Estimates for ideal, clean interfaces

LaFeO₃(100) with a tetragonal BaTiO₃(110) overlayer by surrogate r2SCAN+rVV10 -> ideal work of separation (W_sep) 3.03 J/m²